- Mn3Se4 [P-1]: ML-HSE06 predicted least direct gap 0.72 eV
- BaMn2B2N4 [Cm]: ML-r2SCAN ionic permittivity 7.2
- Sn8Ba3Cd4NiSb16 [I-4]: ML-r2SCAN+rVV10 cohesive energy 3.02 eV/atom
- Sc-Rh-Ga compound Sc2RhGa3 [R-3m]: ML-r2SCAN elastic constant (C12) 75 GPa
- Pd6ZnHfYLaF [P2/m]: ML-r2SCAN universal anisotropy index 0.74
- bismuth aluminum oxide (BiAl2O5) [P2_1/m]: ML-r2SCAN+rVV10 predicted least direct gap 0.86 eV
- In7Cu [Fm-3m]: ML-r2SCAN elastic constant (C11) 57 GPa
- SrRuF6 [P-1]: ML-r2SCAN highest phonon frequency 679 cm-1
- cerium platinum silicide (Ce3Pt5Si) [Imma]: ML-r2SCAN elastic constant (C66) 38.2 GPa
- Pt5AuSb [P4/mmm]: ML-r2SCAN mean sound speed 1.86 km/s
- gallium molybdenum oxide (Ga6MoO12) [R-3]: ML-r2SCAN hole mass (along c) 3.9 m_e
- Ga3Al3Y2Sr2O14 [Cmm2]: ML-r2SCAN+SOC conduction spin splitting coefficient α 0.0447 eV Å
- calcium platinum oxide (Ca2Pt3O8) [P-3], T/K = 300: ML-r2SCAN+U four phonon percent of heat carrying phonons scattering 3.37
- Cu2TcF6 [P-31m]: ML-HSE06 reflectance below the gap 0.107
- Co(0001) on KBr(001) (rock salt structure): ML-r2SCAN+rVV10 spacing 2.85 Å
- sodium lead fluoride (Na2PbF6) [P2_1/c]: ML-HSE06 electronic polarisability 8.2 Å³ per formula unit